# ML estimates for known or invented materials

| crystal | symmetry | method | remark | result |
|---|---|---|---|---|
| Eu2H2Te | I4/mmm | ML-DFT (r2SCAN) | - | hole mass 7.9 m_e |
| Sr4CaAg2 (110) surface | P2_1/m | ML-DFT (r2SCAN) | - | surface energy 0.44 J/m² |
| CV3O9 | Cc | ML-r2SCAN+U and HSE06 | - | static dielectric constant 9.1 |
| Ca3Mg5Cl | P-62m | ML-DFT (r2SCAN) | - | predicted band gap 0.00 eV |
| GeAcCuS3 | Cmcm | ML-DD-r2SCANH with spin-orbit coupling | - | predicted band gap 1.90 eV |
| a-SiO2/a-HfO2 heterostructure with a ternary oxide interlayer of 50 cation% Ce and 50 cation% Yb at a cation sheet density of 3.6×10¹⁴ cm⁻² | - | ML-DFT (r2SCAN) | a learned potential made the glass; this method failed a lab check; the HfO2 is largely crystalline | threshold shift -0.345 V |
| Ni3Mo2N4 | C2/m | ML-DFT (r2SCAN) | - | shear modulus 112 GPa |
| CeCo2Ag2AsPdS8 | P1 | ML-DFT (r2SCAN) | - | shear modulus 26.0 GPa |